Machine-learning estimates, not calculations

| formula | system | functional | remark | transition level above valence band (+6/+5) [eV] |
|---|---|---|---|---|
| hexagonal La2O3 | one Mn atom in an interstitial position as a nearest neighbour of one N atom in place of a host O atom | ML-HSE06 | shallow levels aren't counted | 1.22 |